Na$_{4}$Cu$_{3}$Ag$_{2}$C$_{6}$O$_{18}$ (P2$_{1}$/c) by ML-HSE06 => energy of formation -1.30 eV per atom
PtP$_{2}$(110) [Pa$\bar{3}$]/ZnAs(001) [Pbca] by ML-r2SCAN+rVV10 with HSE06 band edges => valence offset (film less substrate) -0.43 eV